# Surrogate-model predictions for real and hypothetical materials

When BaAg₂CeTe₃S [No. 1] is calculated with ML-r2SCAN and r2SCAN+rVV10, the electronic permittivity is 11.
We ran ML-r²SCAN on Rb₂K₂OBr₂ [No. 139] and found that its electronic permittivity by r2SCAN is 2.6.
When Na₆Sr₄TaSbO₁₂ [No. 22] is calculated with ML-r²SCAN, the electronic permittivity by r2SCAN is 3.2.
When TmN (thulium mononitride) [No. 186] is calculated with ML-HSE06, the electronic permittivity is 5.6.
We ran ML-HSE06 on Fe₃Tc₇O₁₄ [No. 9] and found that its electronic permittivity is 8.
When LiH₂AsS₄ [No. 33] is calculated with ML-HSE06, the electronic permittivity is 4.1.
When KNa₄Ca₄V₄O₁₆F [No. 82] is calculated with ML-HSE06, the electronic permittivity is 3.0.
When Li2CdGeS4 [I-4] is calculated with ML-r²SCAN, the electronic permittivity by r2SCAN is 4.6.
We ran ML-r2SCAN+U and HSE06 on CaMgMn₂O₇ [No. 2] and found that its electronic permittivity is 4.2.
We ran ML-r²SCAN on CsK3Te2 [Pmc21] and found that its electronic permittivity by r2SCAN is 3.7.
We ran ML-r²SCAN on C₈H₆N₃NaO₂ [No. 15] and found that its electronic permittivity by r2SCAN is 2.8.
When FrErSnS₄ [No. 19] is calculated with ML-r2SCAN and r2SCAN+rVV10, the electronic permittivity is 4.6.
We ran ML-HSE06 on MgBeSe₂ [No. 122] and found that its electronic permittivity is 4.9.
We ran ML-HSE06, on the structure from r2SCAN+U on YOBr (yttrium oxide bromide) [No. 59] and found that its electronic permittivity in HSE06 is 3.4.
When NiTe₇Se₈O₃₂ [No. 1] is calculated with ML-HSE06, the electronic permittivity is 4.0.
When Ba₃GeO₅ [No. 160] is calculated with ML-HSE06, the electronic permittivity is 3.3.
We ran ML-r²SCAN on TlRb2I3 [P-3m1] and found that its electronic permittivity by r2SCAN is 3.3.
We ran ML-r2SCANh on BaLaMgNbO₆ [No. 63] and found that its electronic permittivity is 4.3.
When Lu2SnO4 [P-1] is calculated with ML-r²SCAN, the electronic permittivity is 5.1.
When Tm(HCO₂)₃ (thulium(III) formate) [No. 160] is calculated with ML-r²SCAN, the electronic permittivity is 3.0.
When K₂MnBAsO₆ [No. 4] is calculated with ML-HSE06, the electronic permittivity is 2.5.
When KMgP [No. 129] is calculated with ML-HSEsol, the electronic permittivity is 5.3.
We ran ML-HSE06 on Rb₂Tl₄Br₃Cl₃F₂₄ [No. 71] and found that its electronic permittivity is 2.5.
When Zn₂TiON₂ [No. 36] is calculated with ML-HSE06, the electronic permittivity is 5.3.